Formula, Symmetry, System, Functional, Adsorption energy of Cl by r2SCAN [eV]
Ta6TiN8, P63mc, (10-11) surface plane, ML-r2SCAN meta-GGA, -2.72